These notes report only estimates from a machine-learned model of what the named methods would give, not calculations or measurements. Some random noise has been added.

Note that the surrogate r2SCAN work of separation for Mo(110) on LiF(001) (rock salt structure) with H impurities at 9.5e14 cm⁻² between them (remark: not checked against measurements) is 0.1 J/m².
The solute segregation energy (energy with the dopant at its preferred interface site less that with it in the semiconductor) that surrogate r2SCAN assigns to the Pt3Sn/Ge(001) interface with one Al atom in place of a host Ge atom (remark: an idealized interface) is -0.9 eV.
If you need the binding energy (cost of moving the two defects far apart, all species neutral) for the 1NN complex of the Ag_i defect with P on the O sublattice in monoclinic ZrO2, surrogate HSE06 gives 3.17 eV.
We report the surrogate HSE06 pair stabilization energy (energy saved by combining two neutral defects into a neutral complex) for one N atom in place of a host Si atom and Cr substituting for Si in adjacent positions in the SiGe lattice as 1.34 eV.
If surrogate r2SCAN is used for the interface between TiN(001) and tetragonal zirconia-type HfO2(101) containing H impurities at 4.5e14 cm⁻² (remark: not checked against measurements), the resulting relaxed work of separation (cost per unit area of detaching the film, with the impurity on the more favourable face) is 1.19 J/m².
With exchange and correlation described by surrogate HSE06, the binding energy (neutral pair relative to its separate neutral parts, positive if bound) for the 1NN complex of a single vanadium adatom with substitutional Al on the Te site in monolayer MoTe2 is 2.1 eV.
Result for Bi(0001) on Sc-ended aluminium diboride-type ScB2(0001) with 9.9 H atoms per square nanometre trapped beneath the film (remark: this method has passed no lab check, and failed one on pairs that react), surrogate r2SCAN+rVV10 level, work of adhesion (energy per area to part the interface into relaxed surfaces, leaving the impurity where the energy is lower): about 0.8 J/m².
With the surrogate HSE06 functional, the binding energy (drop in energy from two distant neutral defects to one neutral pair) for the first-neighbour pair formed by a substitutional Nb atom and a single Zr atom replacing Si in silicon works out to about 2.46 eV.
The table lists the surrogate r2SCAN interfacial dopant segregation energy for TaGe2 on Si(110) with As on the Si sublattice at the interface (remark: an idealized interface) as about -1.1 eV.
For the 1NN complex of one Cu atom in an interstitial position with substitutional Mn on the Ge site in rutile GeO2, the association energy (energy released on pairing, with all species neutral) at the surrogate HSE06 level of theory is 3.2 eV.
Entry for an overlayer of Co(0001) on Y2SiO5(-111) (X2 oxyorthosilicate structure) with H at 9.2 atoms per nm² at the buried interface (remark: this method failed a lab check: a work of adhesion's change between two substrates): surrogate r2SCAN+rVV10 relaxed work of separation (cost per unit area of detaching the film, with the impurity on the more favourable face) = about 0.8 J/m2.
For reference, the surrogate r2SCAN+rVV10 relaxed separation work (lower of the values for leaving the impurity on the film or on the substrate) for an interface holding 9.8e14 P atoms per square centimetre between Sn(100) and SrO(110) (rock salt structure) (remark: this method failed a lab check: a work of adhesion's change between two substrates) is 0.7 J/m2.
Checked the surrogate r2SCAN relaxed adhesion energy (work per area to split the interface, minimized over which surface keeps the impurity) for an interface holding Cr at 4.4 atoms per nm² between Pd(111) and HfO2(210) (polar orthorhombic hafnia structure) (remark: not checked against measurements) and got 1.2 J/m2.
Going by surrogate r2SCAN, the interfacial dopant segregation energy for interstitial Pd at the plane of contact between Pb (fcc) and Si(001) (remark: an idealized interface) should be -1.2 eV.
